monoclinic Ba8NiSr2 (C2/m) by ML-r2SCAN+rVV10 -> N(EF) including spin-orbit coupling 0.88 per eV per atom